Surrogate-model predictions for materials that may not exist.

Crystal  Symmetry  Functional  Remark  Result
Pt2CuB  #63  ML-DFT-r2SCAN  -  density of states at the Fermi energy 0.26 per eV per atom
amorphous nickel-cobalt-phosphorus (41 at.% Ni, 37 at.% Co and 22 at.% P)  -  ML-DFT-r2SCAN  a learned potential made the glass  mean coordination 12
Ti5TaNb6  #65  ML-DFT-r2SCAN  -  light transmittance τv of a 10 nm layer 29 %
HoCo2CuB2  #65  ML-DFT-r2SCAN  4f moments left out  abs(P(EF)) 0 %
La4Rh7As6  #229  ML-DFT-r2SCAN  probably metallic, and in good metals electrons carry most of the heat  minimum lattice contribution to the thermal conductivity 0.69 W m⁻¹ K⁻¹
IrZn7  #225  ML-DFT-r2SCAN  probably metallic, and in good metals electrons carry most of the heat  minimum lattice contribution to the thermal conductivity 0.9 W m⁻¹ K⁻¹
SrRuIn2  #63  ML-DFT-r2SCAN  -  Debye temperature θD 219 K
BeGa2Ag6Pt15  #156  ML-DFT-r2SCAN  -  colour parameter L* 84